At the ML-r²SCAN level, NaGe3TaO9 in P-6c2 shows an ε∞ of 3.07.
At the ML-r²SCAN level, CdZn3Se4 in I-4m2 shows an electronic part of the relative permittivity at the r²SCAN level of 6.42.